Estimated by a model fitted to DFT

ML-predicted r2SCAN+rVV10 gives NaTl-type LiGa(110)/orthorhombic TaNi3(010) a work of interfacial separation of 3.26 J/m².
ML-predicted r2SCAN+rVV10 gives Cmcm V2B3(111) on P-6m2 WC(10-10) a work of interfacial separation of 4.02 J/m².